# Approximate values from a learned model for real and hypothetical materials (not calculations)

[ML-r2SCAN, quasi-harmonic to first order] CaNi2IrO8 in Pbcn: direction-averaged linear expansion coefficient αL(300 K) computed with the r2SCAN functional = 8 ×10⁻⁶ K⁻¹